Estimated by a model fitted to DFT

formula & symmetry & case & method & remark & result \\
\hline
CoSi2 & Fm-3m & vacancy-assisted Sc on Co sites (with V_Co), fluorite-type & estimated r2SCAN & - & rate-limiting migration barrier 2.77 eV \\
zinc-blende gallium arsenide & - & migration of the vanadium interstitial, 1+ charge state & surrogate HSE06 & - & migration barrier 0.99 eV \\
θ-Al2O3 & - & C_O substitution paired with a Sc_Al substitution & surrogate HSE06 & - & pair binding energy (C_O(+5) + Sc_Al(0) → C_O–Sc_Al(+5)) 0.26 eV \\
ZnTe & F-43m & migration of interstitial In, zinc-blende, charge +1 & ML-HSE06 & - & energy barrier for diffusion (excluding formation) 1.07 eV \\
bulk hexagonal BN & - & N on B's site next to Sr on B's site & ML-estimated HSE06 & shallow levels aren't counted & energy of the +2/+1 transition above the valence band top 0.46 eV \\
rutile TiO2 & P42/mnm & In on Ti's site next to interstitial Li & ML-predicted HSE06 & - & binding energy (positive if they attract) (In_Ti(-1) + Li_i(+1) → In_Ti–Li_i(0)) 0.05 eV \\
Si3N4 & - & interstitial Se atoms [0], β-phase & estimated HSE06 & - & migration barrier 0.34 eV \\
wurtzite ZnO & - & Al at a site normally held by Zn in the first coordination shell of Ca substituting for Zn & estimated HSE06 & - & neutral-state association energy 0.07 eV \\